Estimates, from a fitted model

# ML-estimated enthalpy of formation [eV/atom]; ML-estimated Debye temperature [K]; ML-estimated highest phonon frequency [cm^-1]; ML-estimated linear coefficient of thermal expansion [10⁻⁶/K]
K6W2Se3O18, -1.74, 246, 990, 34.1
Rb2Sb (rubidium antimonide), -0.53, 134, 140, 35.7
KAu intermetallic (Pm-3m, no. 221), -0.26, 148, 95, 36.0
R-3c Sb0.4Bi0.6CoN2.992, 0.39, 338, 920, 9.7
YN2 (yttrium nitride), -1.10, 512, 1300, 10.1
RbTlSe2 (rubidium thallium selenide), -0.75, 139, 200, 25.6
NdPd3F15 (neodymium palladium fluoride), -1.92, 239, 660, 19.0
Cu15MnO16, -0.85, 355, 590, 9.0